Surrogate-model predictions:

## monolayer SnSe2 on As(01-12)
ML-r2SCAN+rVV10 results
work of adhesion W_adh for rigid separation: 0.35 J m⁻²

## interface of In0.1875Al0.6875Ga0.125As0.3125P0.6875 with ZnMgS (Zn fraction 0.1875), coherently strained to (110)-oriented GaAs
ML-HSE06 with spin–orbit coupling results
remark: this method failed a lab check
ΔEv (In0.1875Al0.6875Ga0.125As0.3125P0.6875 relative to Zn0.1875Mg0.8125S): 1.92 eV